Rough figures, taken from calculations and perturbed at random

{"compound": "baddeleyite-type HfO2", "system": "complex of substitutional Si on the Hf sublattice and Si at a Hf site", "method": "approximate HSE06", "0/-2 level relative to the VBM [eV]": 5.11}
{"compound": "GeO2", "space_group": "P3121", "system": "N migration by the interstitial mechanism, α-quartz, charge +3", "method": "approximate r2SCAN", "activation energy for migration (along [0 0 1]) [eV]": 1.17}
{"compound": "theta-Al2O3", "space_group": "C2/m", "system": "Hf on Al's site next to Mg on Al's site", "method": "approximate HSE06", "binding energy of the neutral pair [eV]": 5.95}
{"compound": "SiGe, ordered as zinc blende (the real alloy is random)", "system": "interstitial Zn, q = +2", "method": "approximate r2SCAN", "energy barrier for diffusion (excluding formation) (in all three dimensions) [eV]": 0.48}
{"compound": "WS2", "space_group": "P63/mmc", "system": "Cl substituting S and migrating via a S vacancy, q = +1, bulk 2H", "method": "approximate r2SCAN", "remark": "At the highest saddle the closed shell isn't the lowest electronic state", "activation energy for migration (at least along [1 0 0]) [eV]": 3.21}
{"compound": "germanium", "system": "first-neighbour pair formed by one S atom in place of a host Ge atom and an empty Ge lattice site", "method": "approximate HSE06", "transition level above valence band (0/-1) [eV]": 0.09}
{"compound": "2H-AlN", "system": "C_N-H_i complex", "method": "approximate HSE06", "+1/0 level, VBM-referenced [eV]": 0.46}
{"compound": "monoclinic ZrO2", "space_group": "P21/c", "system": "Ga_Zr-Nb_Zr pair", "method": "approximate HSE06", "defect-pair binding energy for Ga_Zr(0) + Nb_Zr(+1) → Ga_Zr–Nb_Zr(+1) [eV]": 0.05}
{"compound": "wurtzite GaN", "space_group": "P63mc", "system": "germanium replacing a gallium atom next to substitutional indium on the gallium sublattice", "method": "approximate HSE06", "defect-pair binding energy for Ge_Ga(+1) + In_Ga(0) → Ge_Ga–In_Ga(+1) [eV]": -0.02}
{"compound": "monoclinic Ga2O3", "system": "Al in place of one Ga atom paired with C in place of one O atom", "method": "approximate HSE06", "transition level for -1/-2 relative to the VBM [eV]": 3.47}
{"compound": "4H-SiC", "space_group": "#186", "system": "complex formed by vanadium incorporated on the silicon sublattice and chlorine incorporated on the carbon sublattice", "method": "approximate HSE", "binding energy (positive if they attract) (Cl_C(+2) + vanadium_Si(0) → Cl_C–vanadium_Si(+2)) [eV]": 2.32}
{"compound": "2H-WSe2", "system": "O_Se substitutional defect and Re at a site normally held by W side by side", "method": "approximate HSE06", "remark": "the donor level of Re_W is probably too deep", "complex binding energy, O_Se(0) + Re_W(-1) → O_Se–Re_W(-1) [eV]": -0.15}